Q: What does ML-r²SCAN+rVV10 give for Y2Te3 in R-3, rhombohedral (300 K)?
A: The median free path (heat carriers) is 51 nm.

Q: What does ML-r²SCAN shifted to the HSE06 gap give for MgTe3O8 in C2/c?
A: The refractive index at long wavelengths is 2.11.

Task: estimate the ML-hybrid DFT (HSE06) result for Zr3AsN3 in R3m, rhombohedral.
Answer: predicted least direct gap 1.13 eV

Q: What does ML-DFT (r2SCAN) give for TeSO4 in Cc, monoclinic?
A: The birefringence is 0.284.

Task: estimate the ML-r²SCAN+rVV10 result for Cs2PbPoSe in P21/m, monoclinic.
Answer: volume 46.0 Å³ per atom

Q: What does ML-r²SCAN shifted to the HSE06 gap give for Sb2O(CrO4)(SnO3) in P-1, triclinic?
A: The birefringence at 589 nm is 0.27.

Task: estimate the ML-r²SCAN+U result for Cu2InVO6 in R3, rhombohedral.
Answer: hole density of states mass 7.5 m_e

Q: What does ML-r²SCAN+U give for Zn2MnTi2O8 in C2, monoclinic?
A: The largest atomic moment is 2.57 μB.

Task: estimate the ML-r²SCAN+U result for Ca5Mn2Fe2Si4O19 in P-1.
Answer: largest spin moment within a sphere 3.88 μB

Q: What does ML-DFT (r2SCAN) give for BaAu4Tl3 in R-3m, rhombohedral?
A: The interband ε2 (0.75 eV) is 45.0.

Q: What does ML-DFT (r2SCAN) give for Si2Tc3Ni3Ge4 in I4mm, tetragonal?
A: The interband ε2 (3 eV) is 16.0.

Task: estimate the ML-DFT (r2SCAN) result for Pd6AuSe4 in Pbca, orthorhombic.
Answer: states at Fermi level 0.463 per eV per atom